compound  space group  case  method  remark  result
C$_{3}$La$_{4}$  I$\bar{4}$3d  $\mathrm{Co_{La}}$  ML-HSE  further charges may be stable  E(0/−) - E$_{VBM}$ 0.2 eV
β-Al1.25Ga0.75O3/β-Al0.25In0.5Ga1.25O3 on β-In0.5Ga1.5O3(010)  -  -  an ML model of a dielectric-dependent hybrid+SOC  this method failed a lab check  electron barrier from β-Al$_{1.25}$Ga$_{0.75}$O$_{3}$ into β-Al$_{0.25}$In$_{0.5}$Ga$_{1.25}$O$_{3}$ -1.3 eV
Br$_{5}$I$_{5}$Pb$_{2}$RbTa  P2$_{1}$  -  ML-rev-vdW-DF2  -  predicted band gap E$_{g}$ 1.2 eV
La$_{4}$Sn$_{3}$Zn  Pmm2  neutral $\mathrm{V_{Zn}}$, Zn-rich  ML-r²SCAN  -  energy of formation 0.9 eV
CSb$_{2}$Sc$_{6}$  Fm$\bar{3}$m  -  ML-r²SCAN  -  ΔH$_{f}$ -0.7 eV/atom
Ca$_{2}$In$_{2}$O$_{5}$  Ima2  (010) surface  ML-r²SCAN  -  surface energy γ 1.2 J/m²
N$_{3}$TbW  C2/c  (110) surface  ML-r²SCAN  4f levels left out  E$_{vac}$ − E$_{VBM}$ 5.3 eV
half-Heusler PtSbTm  -  $\mathrm{Ag_{i}}$, in the growth that favours it most  ML-r2SCAN with HSE06 band edges  further charges may be stable  defect formation energy with E$_{F}$ halfway between the VBM and CBM 2.2 eV
TiPt$_{3}$–AlSb (001) interface  -  -  ML-r²SCAN  -  interface energy per unit area -0.1 J/m²
Ta alloyed with Bi (T = 750 K)  -  -  ML-r²SCAN  -  GB segregation free energy -0.7 eV
Si3Ni4Pd2S12  P4/nmm  -  ML-r²SCAN  -  electronic part of the relative permittivity (ε$_{el}$) 8.0
NbGaO4  Pna21  -  ML-r²SCAN  -  ion-clamped dielectric constant (r²SCAN) 4.9
CaAsO3  P-1  -  ML-r²SCAN  -  electron effective mass m* 1.9 m_e
amorphous 72ZnO–22.2ZrO$_{2}$–5.8In$_{2}$O$_{3}$ (mol%)  -  -  ML-r2SCAN+rVV10  a learned potential made the glass  volumetric mass density 5.7 g cm⁻³
zinc monosulfide (ZnS)  P6$_{3}$mc  $\mathrm{S_{Zn}}$  ML-r2SCAN+rVV10 with HSE06 band edges  further charges may be stable  E(+/0) - E$_{VBM}$ 0.7 eV
a-Si$_{0.72}$Al$_{0.28}$O$_{0.523}$N$_{0.891}$  -  -  ML-r2SCAN+rVV10  a learned potential made the glass  volumetric mass density 2.9 g cm⁻³